1. Nb2MnIr3 (C2/m): ML-r2SCAN meta-GGA bulk modulus B 248 GPa
2. interface of CdxMg1−xS (x = 0.75) with In0.3125Al0.6875As0.625Sb0.375 (substrate: GaSb(001)): ML-HSE06+SOC (remark: this method failed a lab check) CBO (second layer − the first layer) 0.5 eV
3. LiYPtIn (P4/nmm): ML-HSE06 hybrid DFT predicted energy band gap 0.0 eV
4. ScPd2Mn2(102) surface (I4/mmm): an ML model of the study of adsorption in HSE06 (starting from r2SCAN's structures) hydrogen adsorption energy calculated with the HSE06 hybrid functional -0.6 eV
5. PaTl4Se2I12Cl5(001) surface (P-1): ML-r2SCAN meta-GGA ionization energy 6.4 eV
6. C4H6CoN14 (P-1): ML-r2SCAN+rVV10 and HSE06 high-frequency relative permittivity 3.1
7. amorphous SiO2/HfO2 interface modified by an oxide layer of 50 at.% Ho and 50 at.% Zr on a cation basis: ML-r2SCAN meta-GGA (remark: a learned potential made the glass; this method failed a lab check; the HfO2 is largely crystalline) Vth shift -0.21 V
8. rhombohedral PdCoO2 (01-12)/cubic CaTe (100): ML-r2SCAN+rVV10 with HSE06 band edges (remark: this method failed a lab check) Schottky barrier to the conduction band 1.4 eV
9. Cu2CdSiTe2Se2 (Fmm2), magnesium incorporated on the copper sublattice: ML-r2SCAN+rVV10 with HSE06 band edges (remark: further charges may be stable) (+/0) donor level above the valence band 1.2 eV
10. Mg4Co2CuGe (R-3m): ML-r2SCAN meta-GGA shear modulus G 48 GPa
11. film of crystalline Sc3Tc on a-HfO2, with 2 interfacial O atoms per nm²: ML-r2SCAN meta-GGA (remark: a learned potential made the glass; this method failed a lab check) Φm,eff 3.4 eV
12. melt-quenched amorphous Fe41Ge20Te39: ML-r2SCAN+rVV10 (remark: a learned potential made the glass) formation energy per atom 0.1 eV per atom
13. TiMoSi4 (C2/m): ML-r2SCAN meta-GGA predicted energy band gap 0.0 eV
14. MgHg3Te4 (P-43m): ML-r2SCAN meta-GGA high-frequency relative permittivity 11
15. Ca3Cd2As2Te2(0001) surface (R-3m): ML-r2SCAN+rVV10 surface energy σ 0.6 J/m2
16. melt-quenched amorphous Al0.49Sc0.29Hf0.22O1.61: ML-r2SCAN with HSE06's shift (remark: a learned potential made the glass; this method failed a lab check) predicted optical band gap Eg from the Tauc plot 5.7 eV